This document contains no calculations or measurements, only machine-learned estimates of what each named method would give. Some random noise has been added.

Evaluating the attachment energy (one extra neutral interstitial joining a neutral cluster, positive if bound) for C at an interstitial site held at a complex of one vacancy and four Be on adjoining lattice sites in diamond-cubic Ge (Fd-3m) with ML-estimated hybrid DFT (HSE06) gives 3.4 eV.
In the case of a defect pair of the Pd interstitial and the N interstitial (Pdᵢ–Nᵢ) in diamond-cubic germanium, the Eb (neutral defects, > 0 is attractive) from ML-estimated hybrid DFT (HSE06) is 1.5 eV.
For Oᵢ–Co_Ge in tetragonal GeO₂, we find the ML-estimated hybrid DFT (HSE06) binding energy of the complex (> 0 is attractive) for neutral pair from neutral constituents to be 0.66 eV.
In the ML-estimated r²SCAN+rVV10 description of Ag (111)/ZrN (001) with H at a coverage of 0.60 ML between film and substrate (remark: this method has passed no lab check, and failed one on pairs that react), the impurity-modified work of separation is 1.7 J/m2.
With the ML-estimated r²SCAN+rVV10 functional, the relaxed film-substrate work of separation for the Pt (111)/B-terminated TiB2 (0001) interface after the addition of H at an areal density of 9.0 nm^-2 (remark: this method has passed no lab check, and failed one on pairs that react) works out to 1.6 J/m2.
For the Ni (001)-on-MgO (001) interface carrying Ti at a dose of 5.1e14 cm^-2 (remark: this method failed a lab check: a work of adhesion's change between two substrates), ML-estimated r²SCAN+rVV10 gives the work of separation (relaxed, with the impurity staying on whichever surface gives the lower energy) as 1.4 J/m2.
Method: ML-estimated r²SCAN+rVV10; property: relaxed work of separation (cost per unit area of detaching the film, with the impurity on the more favourable face); structure: a film of Sc (0001) on TaN-terminated Ta2N (11-21) with 4.9 atoms/nm² of F at the interface (remark: this method has passed no lab check, and failed one on pairs that react); value: about 2.9 J/m2.
The ML-estimated DFT (r2SCAN) functional places the segregation energy per dopant atom for substitutional Zn on the Si site at the Si (001) face beneath a layer of TiRu (remark: an idealized interface) at about -2.31 eV.
Method: ML-estimated hybrid DFT (HSE06); property: total vacancy-dopant binding energy; structure: a vacant site bordered by one B and one Se in substitutional positions in diamond cubic Si (No. 227) (remark: all defects neutral); value: about 3.84 eV.
Our ML-estimated DFT (r2SCAN) estimate of the relaxed separation energy per unit area for the Cu (111)/MgF2 (110) interface after the addition of Cl at a coverage of 2/3 ML (remark: not checked against measurements) is 0.2 J/m2.
According to ML-estimated hybrid DFT (HSE06), the binding energy (positive if they attract) (between neutral defects) for S on O's site next to interstitial Fe in α-Al2O3 (R-3c) equals 0.2 eV.
For the Ga_In-Ag_In associate in cubic indium oxide, the pair binding energy (positive means attraction) for neutral pair from neutral constituents expected from ML-estimated hybrid DFT (HSE06) is -0.04 eV.
Entry for one B atom in an interstitial position at the interface of CaGe2 on Si (111) (remark: an idealized interface): ML-estimated DFT (r2SCAN) interface segregation energy (referenced to the dopant inside the semiconductor, negative if the best interface site attracts it) = about -1.3 eV.
If ML-estimated r²SCAN+rVV10 is used for the Sb (0001)/Mo-terminated Mo3Si (001) interface with Zr at 7.4 atoms per nm² (remark: this method has passed no lab check, and failed one on pairs that react), the resulting separation energy per unit area (after relaxation, impurity kept on the side that minimizes the energy) is 3.1 J/m2.
With exchange and correlation described by ML-estimated hybrid DFT (HSE06), the total vacancy-dopant binding energy for a monovacancy with one Ga and one Zn substituted in its first shell in diamond cubic Si (Fd-3m) (remark: all defects neutral) is 3.47 eV.
Property: pair dissociation energy (energy needed to split the neutral pair into isolated neutral defects); system: the first-neighbour pair formed by Se substituting for S and an extra N atom on the monolayer in 1L-MoS2; ML-estimated hybrid DFT (HSE06) value: -0.2 eV.
As for C on the Si sublattice at the interface that Si (001) forms with amorphous Y2O3 (remark: an idealized interface; a learned potential made the glass), the interface segregation energy (lowest-energy interface site minus semiconductor bulk site) with ML-estimated DFT (r2SCAN) comes out at -1.1 eV.
The work of separation (relaxed, with the impurity staying on whichever surface gives the lower energy) that ML-estimated r²SCAN+rVV10 assigns to In (101) on Al-terminated AlB2 (0001) with 4.3e14 atoms/cm² of N trapped beneath the film (remark: this method has passed no lab check, and failed one on pairs that react) is 0.96 J/m2.
